A fitted model's guesses for real and hypothetical materials:

crystal; space group; theory; cohesive energy [eV/atom]
Ti4P3C2N5; Cm; ML-r²SCAN; 5.84
Mn2Zn5; C2/c; ML-r²SCAN; 2.06
Nb3Zr2In3; P-62m; ML-r²SCAN; 4.88
Si5HgGe3As2; P-1; ML-r²SCAN+rVV10; 3.84
Nb2W13V; R-3m; ML-r²SCAN; 7.62
Ti8IrMoO20; I-4; ML-r²SCAN; 6.51
TaWOsCr; F-43m; ML-r²SCAN; 6.98
La4ZnB; C2/c; ML-r²SCAN; 3.99
Ba6N3H2F; P-3m1; ML-r²SCAN+rVV10; 3.96
Fr2GdTlO4; P4/mmm; ML-r²SCAN; 4.31
Co4Ni15Al; C2/m; ML-r²SCAN; 4.70
magnesium telluromolybdate; P21212; ML-r²SCAN+rVV10; 5.06
Sc5O5F; C2/m; ML-r²SCAN; 6.54
TaSi2Ir4Au; C2/m; ML-r²SCAN; 6.66
BeBiAs; P63/m; ML-r²SCAN+rVV10; 3.12
Sr6ZnRhAu; Amm2; ML-r²SCAN; 2.62
NaPb4N10H10Br2; P-1; ML-r²SCAN+rVV10; 3.54
Ti11Cu4Ge9; Cmmm; ML-r²SCAN; 4.78
BaSrSc2Ge2Ru4Pt2; Amm2; ML-r²SCAN; 5.33
YTa4N5; C2/m; ML-r²SCAN; 7.36
V3SiO6; R-3; ML-r²SCAN; 6.26
PdAs2F8; C2/m; ML-r²SCAN+rVV10; 3.62
Y2IrPtIn4; Amm2; ML-r²SCAN; 4.59
NaBaBr2Cl; Cmcm; ML-r²SCAN+rVV10; 3.92
LaPtAg; Cmcm; ML-r²SCAN; 4.97
Li5AsO; P21/m; ML-r²SCAN+rVV10; 3.29
Y6SbTe2S3; C2/m; ML-r²SCAN; 5.28
Sr3LaTi12CuAu3; P-6m2; ML-r²SCAN; 4.13
CeIrSiH; P4/nmm; ML-r²SCAN; 5.49
Mg6Nb3Al4Ga2; P-3m1; ML-r²SCAN; 3.47
Sc2Ir2In3Ge; Pmmn; ML-r²SCAN; 4.81
Y8In2Pd3Rh4; Cmcm; ML-r²SCAN; 5.03